Surrogate-model predictions

- P4/nmm ZrS(001)/Fd-3m ZrMo2(100) stack: ML-predicted r²SCAN+rVV10 ideal work of separation (W_sep) 2.1 J m⁻²
- I4/mcm Pt3Ge(101)/Pm-3m TbMg(110) stack: ML-predicted r²SCAN+rVV10 ideal work of separation (W_sep) 3.63 J m⁻²